Machine-learning estimates for real and hypothetical materials (not first-principles results).

| crystal | symmetry | case | method | remark | result |
|---|---|---|---|---|---|
| Sc₃Sr₇Se₂ | Cmmm, orthorhombic | (100) face | ML-GGA-PBEsol | - | E_surf 0.45 J m⁻² |
| Pt₃YBa₄O₁₂ | C2/m, monoclinic | (110) face | ML-RPBE | - | adsorption energy of atomic hydrogen at the GGA-RPBE level -1.59 eV |
| SrHfAs₂O₈ | Pnma, orthorhombic | - | ML-HSE06 | - | predicted band-gap energy 5.93 eV |
| Pt₂Si | Pnma, orthorhombic | - | ML-r²SCAN | - | average linear thermal expansion coefficient at 300 K 10.1 ppm/°C |
| GaIn₂Pd | Cmcm, orthorhombic | - | ML-r²SCAN | - | E_form -0.29 eV per atom |
| V₆LiO₁₃ | C2/m, monoclinic | (101) face | an ML model of the study of adsorption in HSE06 (starting from r2SCAN's structures) | - | E_ads of CO (HSE06) -0.54 eV |
| a-Ga₇Sb₁₀Ge₅S₇₈ | - | - | ML-r2SCAN+D3 | a learned potential made the glass | formation energy -0.14 eV per atom |
| interface between Mo(110) and PbWO₄(101) (scheelite type) | - | - | ML-r2SCAN+rVV10 with HSE06 band edges | - | barrier height Φ_Bn 1.41 eV |
| Cu₃SeS | P-1, triclinic | - | ML-r²SCAN | - | plasma energy ħω_p 2.64 eV |
| Al₄Si₃O₁₂ | C2/c, monoclinic | (20-1) face, from the bulk band edges | ML-HSE06 | - | ionization energy 9.51 eV |
| CuPd₅Se | P4/mmm, tetragonal | Pd_Cu + Cu_Pd antisite pair, charge: 0 | ML-r²SCAN | - | ΔE for site exchange of a nearby atom pair 0.73 eV |
| Au₃Rb₃As₂ | R-3m, rhombohedral | (12-32) face | ML-r2SCAN+rVV10 | - | ionization energy 2.85 eV |